ML-r2SCAN with HSE06's shift gives amorphous Si72Y20Sr8 oxide (remark: a learned potential made the glass; this method failed a lab check) an estimated Tauc gap of 6.60 eV.
ML-DFT (r2SCAN) predicts that GdLuO2(O2) (Cm) (remark: without LO-TO splitting) has a highest optical phonon frequency at Γ of 863 cm⁻¹.
ML-DFT (r2SCAN) predicts that Ga3Mo4AsP2Ru2 (I-42m) has an ω_p of 2.50 eV.
ML-r2SCAN with HSE06's shift gives melt-quenched amorphous SiO2–TiO2–Bi2O3 (45.5 mol% SiO2, 40.9 mol% TiO2, 13.6 mol% Bi2O3) (remark: a learned potential made the glass; this method failed a lab check) an estimated Tauc gap of 4.14 eV.
ML-DFT (r2SCAN) predicts that the (10-1) surface of Sr2Cu(OH)6 (P21/c) (from the bulk band edges) has an ionization potential of 4.37 eV.
ML-r2SCAN+U and HSE06 gives chiolite-type K5V3F14 a high-frequency relative permittivity of 2.10.
ML-DFT (r2SCAN) predicts that amorphous SiO2/HfO2 with an oxide layer of 75% P and 25% U (remark: a learned potential made the glass; this method failed a lab check; the HfO2 is largely crystalline) has a ΔV_T of -0.533 V.
ML-DFT (r2SCAN) predicts that Sc2Mo3 (I4/mmm) has a bulk modulus B of 119 GPa.
ML-DFT (r2SCAN) predicts that Zn12Cd3Se17S (Fdd2) has an effective mass of a hole (m*_h) of 1.17 m₀.
ML-DFT (r2SCAN) predicts that Y2InSn(014) (P21/m) has an E_vac − E_F of 3.85 eV.
ML-r2SCAN with HSE06 band edges predicts that the CoGa3/AlGaN2(000-1) contact (remark: this method failed a lab check) has a φ_Bn of 1.86 eV.
ML-r2SCAN with HSE06 band edges predicts that the PdGe/β-Ga2O3(100) contact (remark: this method failed a lab check) has a φ_Bn of 0.65 eV.
ML-DFT (r2SCAN) gives CaP2O6 (P2/m) a κ_L (avg., isotopically pure, 300 K, r2SCAN-BTE) of 2.01 W m-1 K-1.
ML-DFT (r2SCAN) predicts that LaRuSb2Te6 (Pmc21) has an estimated band-gap energy of 0.00 eV.
ML-DFT (r2SCAN) gives the Al2O3/BeRu interface, with 4.5 O/nm² at the interface (remark: a learned potential made the glass) an unrelaxed work of separation of 2.80 J/m^2.
an ML model of a dielectric-dependent hybrid + SOC gives LaGaO3/NaTa0.75Nb0.25O3 on K0.5Ag0.5TaO3(001) (remark: this method failed a lab check) a valence band offset E_v(LaGaO3) − E_v(NaTa0.75Nb0.25O3) of 0.03 eV.